Machine-learning estimates, not calculations

We ran estimated r²SCAN+rVV10 on BaF<sub>2</sub>(110) [Fm-3m] on top of CsAu(110) [Pm-3m] and found that its work per unit area to separate the interface into two free surfaces is 0.7 J/m2. When P4/mmm CuAu(110) on Pm-3m MgAg(110) is calculated with estimated r²SCAN+rVV10, the work per unit area to separate the interface into two free surfaces is 2.5 J/m2. When LiPd(0001) [P-6m2] on top of LaBi(100) [Fm-3m] is calculated with estimated r²SCAN+rVV10, the work per unit area to separate the interface into two free surfaces is 1.8 J/m2. When TaP(001) [I4<sub>1</sub>md] on top of TiTe<sub>2</sub>(0001) [P-3m1] is calculated with estimated r²SCAN+rVV10, the work per unit area to separate the interface into two free surfaces is 2.3 J/m2.